Surrogate-model predictions

{"compound": "ScRh3(110) (Pm-3m) grown on Th3N4(01-15) (R-3m)", "method": "ML-r2SCAN+rVV10", "remark": "this method failed a lab check: work of separation", "work of separation (WoS) [J m⁻²]": 2.4}
{"compound": "Ca(111)/C49-structured TiSi2(010) interface", "method": "ML-r2SCAN+rVV10", "remark": "this method has passed no lab check, and failed one on pairs that react", "interfacial cleavage energy [J m⁻²]": 2}